Estimated by a model fitted to DFT

Calculations on Ga on C's site next to interstitial Co in C in Fd-3m with surrogate HSE06 hybrid DFT yield a binding energy for E$_{F}$ at midgap (positive means attraction) of 1.48 eV.
With estimated HSE06 hybrid DFT, we obtain for Ni in an interstitial position next to a substitutional Ge impurity in Si a binding energy for Ge$_{\mathrm{Si}}^{0}$ + Ni$_{\mathrm{i}}^{0}$ ⇌ (Ge$_{\mathrm{Si}}$–Ni$_{\mathrm{i}}$)$^{0}$ (positive means attraction) of -0.07 eV.
With estimated HSE06 hybrid DFT, we obtain for C in an interstitial position next to As substituting for P in InP a binding energy for neutral pair from neutral constituents (positive means attraction) of 0.35 eV.
Calculations on S substituting for O next to B substituting for Be in alpha-BeO with surrogate HSE06 hybrid DFT yield a binding energy for B$_{\mathrm{Be}}^{+1}$ + S$_{\mathrm{O}}^{0}$ ⇌ (B$_{\mathrm{Be}}$–S$_{\mathrm{O}}$)$^{+1}$ (positive means attraction) of 0.87 eV.
With ML-estimated HSE06 hybrid DFT, we obtain for Sr substituting for B next to Ge substituting for B in h-BN in P6$_{3}$/mmc a binding energy for Ge$_{\mathrm{B}}^{+1}$ + Sr$_{\mathrm{B}}^{0}$ ⇌ (Ge$_{\mathrm{B}}$–Sr$_{\mathrm{B}}$)$^{+1}$ (positive means attraction) of 0.82 eV.
Calculations on Si substituting for Y next to In substituting for Y in cubic Y$_{2}$O$_{3}$ in Ia-3 with ML-predicted HSE06 hybrid DFT (remark: shallow levels aren't counted) yield a (+2/+1) CTL above the VBM of 0.72 eV.
With ML-HSE06 hybrid DFT, we obtain for Y substituting for Zr next to P substituting for Zr in HfZrO$_{4}$ in Pc (an ordered alloy) a binding energy for E$_{F}$ at midgap (positive means attraction) of 0.43 eV.
Calculations on Nb substituting for Si next to Cr substituting for Si in 3C-SiC in F-43m with ML-estimated HSE06 hybrid DFT yield a binding energy for Cr$_{\mathrm{Si}}^{0}$ + Nb$_{\mathrm{Si}}^{0}$ ⇌ (Cr$_{\mathrm{Si}}$–Nb$_{\mathrm{Si}}$)$^{0}$ (positive means attraction) of 0.34 eV.
With ML-estimated HSE06 hybrid DFT, we obtain for Zr substituting for Mg next to In substituting for Mg in MgO a binding energy for neutral pair from neutral constituents (positive means attraction) of 0.47 eV.
With ML-HSE06 hybrid DFT, we obtain for Te substituting for N next to Na substituting for Al in AlN (remark: shallow levels aren't counted) a (+3/+2) CTL above the VBM of 0.82 eV.
With ML-r2SCAN meta-GGA, we obtain for migration of the Cr interstitial in GaN (singly positive) a migration barrier of 1.28 eV.
Calculations on Si substituting for O next to Lu substituting for Hf in monoclinic HfO$_{2}$ in P2$_{1}$/c with ML-predicted HSE06 hybrid DFT yield a binding energy for Lu$_{\mathrm{Hf}}^{-1}$ + Si$_{\mathrm{O}}^{0}$ ⇌ (Lu$_{\mathrm{Hf}}$–Si$_{\mathrm{O}}$)$^{-1}$ (positive means attraction) of 0.25 eV.
Calculations on Br on O's site next to interstitial Cr in alpha-quartz GeO2 in P3121 with ML-predicted HSE06 hybrid DFT (remark: shallow levels aren't counted) yield a (0/−1) CTL below the CBM of 0.03 eV.
With ML-estimated HSE06 hybrid DFT, we obtain for La substituting for Si next to Al substituting for Si in β-Si$_{3}$N$_{4}$ a binding energy for neutral pair from neutral constituents (positive means attraction) of 0.77 eV.
Calculations on W substituting for Al next to Nb substituting for Al in alpha-Al$_{2}$O$_{3}$ with estimated HSE06 hybrid DFT yield a binding energy for Nb$_{\mathrm{Al}}^{+2}$ + W$_{\mathrm{Al}}^{+3}$ ⇌ (Nb$_{\mathrm{Al}}$–W$_{\mathrm{Al}}$)$^{+5}$ (positive means attraction) of -2.17 eV.
With ML-predicted r2SCAN meta-GGA, we obtain for vacancy-assisted diffusion of substitutional Cl on O sites in bixbyite In$_{2}$O$_{3}$ in Ia-3 (singly positive) a migration barrier of 2.49 eV.
Calculations on Ba on Ga's site next to Nb on Ga's site in beta-Ga2O3 in C2/m with surrogate HSE06 hybrid DFT (remark: shallow levels aren't counted) yield a (+1/0) CTL above the VBM of 3.31 eV.
With estimated HSE06 hybrid DFT, we obtain for Co migration by the interstitial mechanism in La2O3 in P-3m1 (hexagonal, charge +3) a migration barrier of 1.4 eV.
Calculations on a substitutional Zn impurity next to a substitutional Al impurity in Ge with ML-predicted HSE06 hybrid DFT yield a binding energy for E$_{F}$ at the CBM (positive means attraction) of -0.93 eV.
With surrogate HSE06 hybrid DFT, we obtain for a Zn interstitial next to H in an interstitial position in ZnO (remark: shallow levels aren't counted) a (+3/+1) CTL above the VBM of 2.21 eV.
With ML-estimated HSE06 hybrid DFT, we obtain for Cr in an interstitial position next to La substituting for Zr in monoclinic ZrO$_{2}$ in P2$_{1}$/c a binding energy for La$_{\mathrm{Zr}}^{-1}$ + Cr$_{\mathrm{i}}^{+2}$ ⇌ (La$_{\mathrm{Zr}}$–Cr$_{\mathrm{i}}$)$^{+1}$ (positive means attraction) of 0.72 eV.
With estimated HSE06 hybrid DFT, we obtain for Nb on Mo's site next to Zn on Mo's site in 2H-MoS2 in P63/mmc a binding energy for Nb$_{\mathrm{Mo}}^{-1}$ + Zn$_{\mathrm{Mo}}^{-2}$ ⇌ (Nb$_{\mathrm{Mo}}$–Zn$_{\mathrm{Mo}}$)$^{-3}$ (positive means attraction) of -0.9 eV.
Calculations on Ti on Zr's site next to a vacancy of Si in ZrSiO4 in I41/amd with estimated HSE06 hybrid DFT yield a binding energy for Ti$_{\mathrm{Zr}}^{-1}$ + V$_{\mathrm{Si}}^{-4}$ ⇌ (Ti$_{\mathrm{Zr}}$–V$_{\mathrm{Si}}$)$^{-5}$ (positive means attraction) of -1.02 eV.
With ML-HSE06 hybrid DFT, we obtain for Ti substituting for Zn next to Sn substituting for Zn in ZnSe a binding energy for Sn$_{\mathrm{Zn}}^{0}$ + Ti$_{\mathrm{Zn}}^{+1}$ ⇌ (Sn$_{\mathrm{Zn}}$–Ti$_{\mathrm{Zn}}$)$^{+1}$ (positive means attraction) of 0.3 eV.